Estimates, from a fitted model

For each compound: ML-estimated fundamental gap [eV]; ML-estimated melting temperature [kelvin]; ML-estimated volume modulus [gigapascals]; ML-estimated Debye temperature [K]; ML-estimated elastic modulus [GPa]
FeZnTi3O8 | 1.75, 1656, 172, 550, 174
Ga2Mg2Se3S2 | 2.66, 1296, 42.2, 260, 56
Ga2In4Ca3P4O22 | 4.89, 1675, 107, 450, 124
SnTl2Te3 | 0.34, 810, 19.4, 120, 27.9
Ho4Te7 | 0.40, 1716, 59, 210, 76
FeCu0.99Ag0.01Se2 | 0.17, 1092, 51, 230, 51
Ag4.03Eu6Sn2.97S16 | 1.60, 1267, 58, 230, 61
CoAs0.6SO3.4 | 3.46, 947, 51, 360, 73
In2Na2SiSe6 | 2.64, 967, 23.0, 180, 27.9
AgY0.2In0.8GeS4 | 2.41, 1084, 39.9, 230, 48.0
P2WO6 | 2.82, 1057, 47.2, 330, 74
PbGa3Hf3Rb3S13 | 2.41, 1305, 29.6, 210, 41.6
Mo3CuFeO8 | 0.86, 1446, 165, 450, 158
LiYSn4O10 | 4.26, 1877, 160, 470, 182
YCrTeO6 | 2.87, 2069, 158, 520, 204
P2_1/c Cr2Tl3Sb3S12 | 1.19, 898, 28.2, 190, 35.5